Machine-learning estimates for known or invented materials (not first-principles results).

According to ML-r²SCAN+rVV10 with HSE06 band edges, the ZrC(100)/1L-GaTe contact (remark: this method failed a lab check) has an electron Schottky barrier of 0.49 eV.
At the ML-r²SCAN+rVV10 with HSE06 band edges level, the NiTe2/1L-WS2 contact (remark: this method failed a lab check) shows an electron Schottky barrier of 0.84 eV.
According to ML-r²SCAN+rVV10 with HSE06 band edges, monolayer ZrS2 on ZrC(100) (remark: this method failed a lab check) has an electron Schottky barrier of 0.27 eV.
According to ML-r²SCAN+rVV10 with HSE06 band edges, the Fe(110)/1L-SnSe2 contact (remark: this method failed a lab check) has an electron Schottky barrier of 0.38 eV.
According to ML-r²SCAN+rVV10 with HSE06 band edges, the PdBi2/1L-MoSSe (S side down) contact (remark: this method failed a lab check) has an electron Schottky barrier of 0.19 eV.
According to ML-r²SCAN+rVV10 with HSE06 band edges, monolayer MoSSe (Se side down) on Td-WTe2 (remark: this method failed a lab check) has an electron Schottky barrier of 0.97 eV.
According to ML-r²SCAN+rVV10 with HSE06 band edges, the CoSi2(111)/1L-PdS2 contact (remark: this method failed a lab check) has an electron Schottky barrier of 0.76 eV.
According to ML-r²SCAN+rVV10 with HSE06 band edges, the AuIn2(111)/1L-SnS2 contact (remark: this method failed a lab check) has an electron Schottky barrier of 0.18 eV.
According to ML-r²SCAN+rVV10 with HSE06 band edges, the Y(0001)/1L-WSSe (S side down) contact (remark: this method failed a lab check) has an electron Schottky barrier of 0.61 eV.
According to ML-r²SCAN+rVV10 with HSE06 band edges, the Tl(0001)/1L-phosphorene contact (remark: this method failed a lab check) has an electron Schottky barrier of 0.29 eV.
According to ML-r²SCAN+rVV10 with HSE06 band edges, monolayer MoSi2N4 on graphite (remark: this method failed a lab check) has an electron Schottky barrier of 0.98 eV.
At the ML-r²SCAN+rVV10 with HSE06 band edges level, monolayer MoSe2 on Tl(0001) (remark: this method failed a lab check) shows an electron Schottky barrier of 0.36 eV.
According to ML-r²SCAN+rVV10 with HSE06 band edges, the TaS2/1L-Bi2Te3 contact (remark: this method failed a lab check) has an electron Schottky barrier of 0.51 eV.
At the ML-r²SCAN+rVV10 with HSE06 band edges level, the Zr(0001)/1L-BiOCl contact (remark: this method failed a lab check) shows an electron Schottky barrier of 0.60 eV.
According to ML-r²SCAN+rVV10 with HSE06 band edges, the As(0001)/1L-GaSe contact (remark: this method failed a lab check) has an electron Schottky barrier of 0.97 eV.
At the ML-r²SCAN+rVV10 with HSE06 band edges level, the TaSe2/1L-arsenene contact (remark: this method failed a lab check) shows an electron Schottky barrier of 1.68 eV.
At the ML-r²SCAN+rVV10 with HSE06 band edges level, monolayer InSe on MoSi2(110) (remark: this method failed a lab check) shows an electron Schottky barrier of 0.24 eV.
At the ML-r²SCAN+rVV10 with HSE06 band edges level, the Ag(110)/1L-SnSe2 contact (remark: this method failed a lab check) shows an electron Schottky barrier of 0.02 eV.
According to ML-r²SCAN+rVV10 with HSE06 band edges, the Ti2CCl2/1L-InSe contact (remark: this method failed a lab check) has an electron Schottky barrier of 0.70 eV.
According to ML-r²SCAN+rVV10 with HSE06 band edges, monolayer ZrNCl on WSi2(110) (remark: this method failed a lab check) has an electron Schottky barrier of 0.14 eV.
At the ML-r²SCAN+rVV10 with HSE06 band edges level, the TiN(110)/1L-BiOCl contact (remark: this method failed a lab check) shows an electron Schottky barrier of -0.41 eV.
According to ML-r²SCAN+rVV10 with HSE06 band edges, monolayer PdS2 on Fe(110) (remark: this method failed a lab check) has an electron Schottky barrier of 0.92 eV.
According to ML-r²SCAN+rVV10 with HSE06 band edges, the TaSe2/1L-BiOCl contact (remark: this method failed a lab check) has an electron Schottky barrier of 0.93 eV.
According to ML-r²SCAN+rVV10 with HSE06 band edges, the PdTe2/1L-MoSe2 contact (remark: this method failed a lab check) has an electron Schottky barrier of 0.92 eV.
According to ML-r²SCAN+rVV10 with HSE06 band edges, monolayer WSSe (S side down) on NbSe2 (remark: this method failed a lab check) has an electron Schottky barrier of 1.48 eV.
At the ML-r²SCAN+rVV10 with HSE06 band edges level, monolayer WSSe (S side down) on ZrSiTe (remark: this method failed a lab check) shows an electron Schottky barrier of 0.94 eV.
According to ML-r²SCAN+rVV10 with HSE06 band edges, the Ti(10-11)/1L-WSe2 contact (remark: this method failed a lab check) has an electron Schottky barrier of 0.78 eV.
According to ML-r²SCAN+rVV10 with HSE06 band edges, the Ta(111)/1L-h-BN contact (remark: this method failed a lab check) has an electron Schottky barrier of 1.46 eV.
At the ML-r²SCAN+rVV10 with HSE06 band edges level, the Ag(111)/1L-ZrNCl contact (remark: this method failed a lab check) shows an electron Schottky barrier of 0.12 eV.
At the ML-r²SCAN+rVV10 with HSE06 band edges level, the RuAl(110)/1L-Bi2Te3 contact (remark: this method failed a lab check) shows an electron Schottky barrier of -0.53 eV.
At the ML-r²SCAN+rVV10 with HSE06 band edges level, the Os(0001)/1L-BiOCl contact (remark: this method failed a lab check) shows an electron Schottky barrier of -0.11 eV.